Formula  Method  Remark  Result
AuSb₂ deposited on c-BN (110)  ML-r²SCAN with HSE06 band edges  this method failed a lab check  n-type Schottky barrier height 2.37 eV
Ti₃Al–HfO₂ interface, with 7 O/nm² at the interface  ML-r2SCAN  a learned potential made the glass; this method failed a lab check  eWF 3.66 eV